Estimated by a model fitted to DFT

Crystal, Symmetry, Case, Theory, Remark, Result
alpha-quartz SiO2, P3221, Si on O's site next to interstitial Cu, ML-estimated HSE06, -, "binding energy E_b (Si_O (q = +1) + Cuᵢ (q = +1) → (Si_O-Cuᵢ) (q = +2), energy cost of separating the pair) 0.5 eV"
cubic CaF₂, -, La_Ca–Cl_F pair, estimated HSE06, shallow levels aren't counted, (0/-) thermodynamic transition level above the valence band edge 9.31 eV
alpha-Al2O3, R-3c, Al on O's site next to Ge on Al's site, surrogate HSE06, -, "binding energy E_b (Al_O (q = +3) + Ge_Al (q = +1) → (Al_O-Ge_Al) (q = +4), energy cost of separating the pair) -0.16 eV"
cubic Sc₂O₃, -, Beᵢ–Ge_Sc pair, surrogate HSE06, -, "binding energy E_b (Ge_Sc (q = -1) + Beᵢ (q = 0) → (Ge_Sc-Beᵢ) (q = -1), energy cost of separating the pair) 1.6 eV"
zinc-blende GaAs, "F4̄3m, no. 216", S_As–Re_Ga pair, surrogate HSE06, -, "binding energy E_b (Re_Ga (q = 0) + S_As (q = +1) → (Re_Ga-S_As) (q = +1), energy cost of separating the pair) 0.34 eV"
rutile SnO2, P42/mnm, Ga on Sn's site next to W on Sn's site, ML-HSE06, shallow levels aren't counted, (+/0) thermodynamic transition level above the valence band edge 2.7 eV
HfZrO₄, "Pc, no. 7", "Crᵢ–Al_Hf pair, atomically ordered alloy", ML-estimated HSE06, -, "binding energy E_b (Fermi energy at mid-gap, energy cost of separating the pair) 1.34 eV"
tetragonal SrTiO₃, "I4/mcm, no. 140", Sn_Ti–F_O pair, ML-estimated HSE06, -, "binding energy E_b (F_O (q = +1) + Sn_Ti (q = 0) → (F_O-Sn_Ti) (q = +1), energy cost of separating the pair) -0.14 eV"
zinc-blende InP, "F4̄3m, no. 216", "interstitial carbon (Cᵢ) diffusion, q = -2", ML-r2SCAN, -, migration barrier 1.29 eV
2H-MoS₂, "P6₃/mmc, no. 194", Nb_Mo–Hf_Mo pair, estimated HSE06, -, "binding energy E_b (Fermi energy at the valence band edge, energy cost of separating the pair) -0.04 eV"
monoclinic HfO₂, -, Ti_Hf–P_O pair, ML-predicted HSE06, shallow levels aren't counted, (3+/-) thermodynamic transition level above the valence band edge 2.58 eV
sinoite (Si₂N₂O), -, Clᵢ–Va_O pair, ML-HSE06, -, "binding energy E_b (Va_O (q = -2) + Clᵢ (q = -1) → (Va_O-Clᵢ) (q = -3), energy cost of separating the pair) 0.95 eV"